Estimates, from a fitted model

compound | ML-estimated ionization energy [electron volts]
I9 K3 Sb2 5.93
BS20BrF14 (P-1) 6.98
Mg0.6As2Cd2.4 (I41/acd) 4.95
Ag6 Cs5 Sb5 Zn2 3.23
BaRhAuSe2S2 5.29
K1.97Rb0.03S 4.21
Tl1.3Li0.7SnS3 5.65
PI5 6.08